Estimated by a model fitted to DFT

{"compound": "TiN(100) [Fm-3m]/BaMg2P2(10-11) [P-3m1] interface", "method": "ML-r2SCAN+rVV10", "remark": "this method failed a lab check: work of separation", "separation work [J m⁻²]": 0.69}
{"compound": "DyH2(111) [Fm-3m]/IrGe4(10-11) [P3121] interface", "method": "ML-r2SCAN+rVV10", "separation work [J m⁻²]": 1.93}